Machine-learning estimates, not calculations

{"formula": "cubic Mo3Ge (100) deposited on cubic Li (110)", "xc": "ML-r2SCAN+rVV10", "work of separation (WoS) [J/m2]": 2.22}
{"formula": "cubic PtAl (110) deposited on cubic Mo3Al2C (110)", "xc": "ML-r2SCAN+rVV10", "work of separation (WoS) [J/m2]": 4.16}
{"formula": "orthorhombic ZrSi (010) deposited on hexagonal Pd2Ge (11-21)", "xc": "ML-r2SCAN+rVV10", "work of separation (WoS) [J/m2]": 2.45}
{"formula": "I4/mmm In(001) on Im-3m Mo(100)", "xc": "ML-r2SCAN+rVV10", "work of separation (WoS) [J/m2]": 3.53}